Machine-learning estimates, not calculations

{"compound": "Fm-3m NbN(100) on Cmcm ScGe(111)", "method": "estimated r2SCAN+rVV10", "work of separation [J/m²]": 1.43}
{"compound": "MgPd(100) on ZrSiS(001)", "method": "estimated r2SCAN+rVV10", "work of separation [J/m²]": 1.49}
{"compound": "Fm-3m Co2FeAl(110) on R-3m CuGaO2(01-12)", "method": "estimated r2SCAN+rVV10", "remark": "this method failed a lab check: work of separation", "work of separation [J/m²]": 1.68}
{"compound": "Ag(001) on MgB-ended MgB2(10−14) (aluminium diboride structure)", "method": "estimated r2SCAN+rVV10", "remark": "this method has passed no lab check, and failed one on pairs that react", "work of separation [J/m²]": 1.99}
{"compound": "Fe(110) on BaAgSb(0001)", "method": "estimated r2SCAN+rVV10", "remark": "this method failed a lab check: work of separation", "work of separation [J/m²]": 0.77}
{"compound": "BaAg2(112) on P(010)", "method": "estimated r2SCAN+rVV10", "remark": "this method failed a lab check: work of separation", "work of separation [J/m²]": 0.96}
{"compound": "Pm-3m HfIr3(111) on Fdd2 PtF4(100)", "method": "estimated r2SCAN+rVV10", "remark": "this method failed a lab check: work of separation", "work of separation [J/m²]": 2.64}
{"compound": "I4/mmm HfH2(101) on P3112 V6C5(0001)", "method": "estimated r2SCAN+rVV10", "work of separation [J/m²]": 4.28}
{"compound": "YZn(100) on HfN(100)", "method": "estimated r2SCAN+rVV10", "work of separation [J/m²]": 2.18}
{"compound": "InTe(100) on YNiSb(110)", "method": "estimated r2SCAN+rVV10", "remark": "this method failed a lab check: work of separation", "work of separation [J/m²]": 1.23}
{"compound": "TiSi(110) (FeB type) covered by Li(110)", "method": "estimated r2SCAN+rVV10", "remark": "this method has passed no lab check, and failed one on pairs that react", "work of separation [J/m²]": 1.79}
{"compound": "Mo-ended Mo3Si(110) (A15 type) covered by Pt(111)", "method": "estimated r2SCAN+rVV10", "remark": "this method has passed no lab check, and failed one on pairs that react", "work of separation [J/m²]": 5.02}
{"compound": "ZrSi(001) on tetragonal MoO2(100)", "method": "estimated r2SCAN+rVV10", "work of separation [J/m²]": 2.55}
{"compound": "Sn(110) on CdCN2(01-12)", "method": "estimated r2SCAN+rVV10", "remark": "this method failed a lab check: work of separation", "work of separation [J/m²]": 0.47}
{"compound": "cubic PbTiO3(100) on InGaN2(010) [wurtzite (10-10)]", "method": "estimated r2SCAN+rVV10", "work of separation [J/m²]": 1.49}
{"compound": "ZnO(11−20) (wurtzite type) covered by Pt(001)", "method": "estimated r2SCAN+rVV10", "remark": "this method failed a lab check: a work of adhesion's change between two substrates", "work of separation [J/m²]": 1.65}
{"compound": "P63/mmc ScTe(10-10) on C2/m AlNbO4(001)", "method": "estimated r2SCAN+rVV10", "remark": "this method failed a lab check: work of separation", "work of separation [J/m²]": 0.22}
{"compound": "V2C(110) (ζ-Fe2N type) covered by Zr(0001)", "method": "estimated r2SCAN+rVV10", "remark": "this method has passed no lab check, and failed one on pairs that react", "work of separation [J/m²]": 4.31}
{"compound": "Cd(0001) on PbBr2(100)", "method": "estimated r2SCAN+rVV10", "remark": "this method failed a lab check: work of separation", "work of separation [J/m²]": 0.21}
{"compound": "YSi(010) on Cu2GeTe3(010)", "method": "estimated r2SCAN+rVV10", "work of separation [J/m²]": 1.3}
{"compound": "Sr3P2O8(01-12) on Bi2Sn2O7(110)", "method": "estimated r2SCAN+rVV10", "work of separation [J/m²]": 0.91}
{"compound": "VTc(110) on FePt(101)", "method": "estimated r2SCAN+rVV10", "work of separation [J/m²]": 4.62}
{"compound": "cubic NbN(100) on PtS(101)", "method": "estimated r2SCAN+rVV10", "remark": "this method failed a lab check: work of separation", "work of separation [J/m²]": 1.87}
{"compound": "PtGe(001) on SrMg2Sb2(0001)", "method": "estimated r2SCAN+rVV10", "remark": "this method failed a lab check: work of separation", "work of separation [J/m²]": 1.18}